Approximate values from a learned model.

Formula, Symmetry, System, Theory, Defect formation enthalpy ΔHf [eV]
K3Na8Ni4AgO8, P-1, "neutral O vacancy, O-rich", ML-r²SCAN, 4.2